Estimates for ideal, clean interfaces

ML-predicted r2SCAN+rVV10 run on orthorhombic KO(010) grown on marcasite-type OsSb2(101) finished: interface separation energy = 0.85 J/m^2
ML-predicted r2SCAN+rVV10 run on fcc Al(100) grown on trigonal Ti3O(0001) finished: interface separation energy = 3.74 J/m^2
ML-predicted r2SCAN+rVV10 run on rhombohedral Ni3S2(10-11) grown on rhombohedral CuAlO2(01-12) (remark: this method failed a lab check: work of separation) finished: interface separation energy = 0.85 J/m^2
ML-predicted r2SCAN+rVV10 run on hexagonal Ti5Si3(10-10) grown on rhombohedral RbSmSe2(10-14) (remark: this method failed a lab check: work of separation) finished: interface separation energy = 1.67 J/m^2
ML-predicted r2SCAN+rVV10 run on C15 ScNi2(100) grown on ε-Cu15Si4(100) finished: interface separation energy = 3.87 J/m^2
ML-predicted r2SCAN+rVV10 run on tetragonal ZrH2(112) grown on rhombohedral AlF3(01-12) (remark: this method failed a lab check: work of separation) finished: interface separation energy = 0.96 J/m^2
ML-predicted r2SCAN+rVV10 run on B2 TiTc(110) grown on cubic ScPt(110) finished: interface separation energy = 3.38 J/m^2
ML-predicted r2SCAN+rVV10 run on orthorhombic Cr3C2(100) grown on TaN(10-10) [P-6m2] finished: interface separation energy = 3.69 J/m^2